CuZn31O32 (P4/mmm) by ML-r2SCAN+U => predicted band-gap energy 0.9 eV